Estimated by a model fitted to DFT

When a film of P-3m1 Sm2O2S(0001) on P-3m1 La2O3(0001) is calculated with ML-predicted r²SCAN+rVV10, the ideal work of separation is 2.2 J/m2.

When Os(0001) on Al2SiO5(101) is calculated with ML-predicted r²SCAN+rVV10 (remark: this method failed a lab check: a work of adhesion's change between two substrates), the ideal work of separation is 1.1 J/m2.

We ran ML-predicted r²SCAN+rVV10 on a film of R-3m Ti5Al2C3(0001) on R-3m CuRhO2(11-20) (remark: this method failed a lab check: work of separation) and found that its ideal work of separation is 5 J/m2.

When a film of Pm-3m BaMoO3(100) on P63/mmc PtSb(10-11) is calculated with ML-predicted r²SCAN+rVV10, the ideal work of separation is 1.5 J/m2.

We ran ML-predicted r²SCAN+rVV10 on a film of Pnma Ru2Si(100) on Cmc21 K2Se3(010) (remark: this method failed a lab check: work of separation) and found that its ideal work of separation is 2.8 J/m2.

When a film of P-3m1 PdTe2(0001) on Fm-3m LiCl(100) is calculated with ML-predicted r²SCAN+rVV10 (remark: this method failed a lab check: work of separation), the ideal work of separation is 0.2 J/m2.

We ran ML-predicted r²SCAN+rVV10 on a film of Cc Cu2GeSe3(010) on Cmce P(010) and found that its ideal work of separation is 0.2 J/m2.

When a film of Pm-3m BaZrO3(100) on Amm2 KNbO3(100) is calculated with ML-predicted r²SCAN+rVV10, the ideal work of separation is 1 J/m2.

When a film of Fm-3m NdTe(100) on Fm-3m CeO2(111) is calculated with ML-predicted r²SCAN+rVV10 (remark: this method failed a lab check: work of separation), the ideal work of separation is 1.5 J/m2.

When a film of P63/mmc Sr(0001) on P42/nmc ZrO2(100) is calculated with ML-predicted r²SCAN+rVV10 (remark: this method failed a lab check: work of separation), the ideal work of separation is 1.3 J/m2.

We ran ML-predicted r²SCAN+rVV10 on a film of I41/amd CaCrO4(100) on P63/mmc Li3P(0001) and found that its ideal work of separation is 0.7 J/m2.

When a film of Im-3m W(110) on Pnma PrScO3(100) is calculated with ML-predicted r²SCAN+rVV10 (remark: this method failed a lab check: work of separation), the ideal work of separation is 2.2 J/m2.

We ran ML-predicted r²SCAN+rVV10 on a film of Fm-3m K2SiF6(111) on P4/nmm AgLaOS(001) and found that its ideal work of separation is 0.4 J/m2.

When a film of Cmcm Pd3Te2(110) on P63/mcm Hf5Al3N(0001) is calculated with ML-predicted r²SCAN+rVV10, the ideal work of separation is 3.6 J/m2.

We ran ML-predicted r²SCAN+rVV10 on a film of Fm-3m NaBr(100) on Cmc21 Al4CO4(010) and found that its ideal work of separation is 0.5 J/m2.

We ran ML-predicted r²SCAN+rVV10 on a film of R-3m NaTlO2(10-14) on Fm-3m CaF2(111) and found that its ideal work of separation is 0.5 J/m2.